At the ML-r2SCAN+U+rVV10 shifted to the HSE06 gap level, RbAcCdCl₆ (C2) shows an E_onset (direct absorption, α = 10/μm) of 6.3 eV.
According to ML-r2SCAN+U and HSE06, Ni4ZrGeO8 (F-43m) has a magnitude of the hydrostatic piezoelectric coefficient dh of 0.1 pC/N.
According to ML-DFT (r2SCAN), Dy₅Ge₃N (P6₃/mcm) has a minimum plasma frequency of 0.7 eV.
According to ML-r2SCAN+rVV10, N18In7F5 (C2/c) has a cohesive energy of 4.1 eV per atom.
According to ML-DFT (r2SCAN), Ir₅Ge₇ (I4mm) has a speed of longitudinal sound waves of 4.7 km s⁻¹.
At the ML-DFT (r2SCAN) level, Ni₄PdPt (P4/mmm) shows a modulus of the electron spin polarization P(EF) of 74 %.
According to ML-hybrid DFT (HSE06), Ba6U3Tl2GaO18 (P-1) has a predicted minimum direct band gap of 3.4 eV.
According to ML-DFT (r2SCAN), eta-carbide W₆Co₆C has a transverse sound velocity of 2.9 km s⁻¹.
According to ML-DFT (r2SCAN), RuIn₂Se₆ (P4₂/m) has a C11 of 50 GPa.
According to ML-DFT (r2SCAN), LaPtGe₃ (I4mm) has an ε1 at 633 nm of 2.
According to ML-r2SCAN with HSE06 band edges, PdSb on c-BN(110) (remark: this method failed a lab check) has a hole barrier height of 3.3 eV.
According to ML-DFT (r2SCAN), Pd₅CuIn₃ (P6₃/mcm) has a reflectance at a wavelength of 633 nm of 62 %.
At the ML-r2SCAN shifted to the HSE06 gap level, Ca₇ThGa₈As₂O₂₆ (I222) shows a predicted absorption onset relative to the band gap of 0.34 eV.
According to ML-DFT (r2SCAN), the (0001) surface of Zr5Sr3O (P-3m1) has a mean tensile surface stress (τ11 + τ22)/2 of 0.5 N/m.
According to ML-r2SCAN shifted to the HSE06 gap, RhSBr (F4̄3m) has a zero-frequency electronic refractive index of 2.9.
At the ML-r2SCAN+rVV10 level, Y₄CuPt₃Sb₄ (P4̄3m) shows a max. atomic moment of 0.13 Bohr magnetons.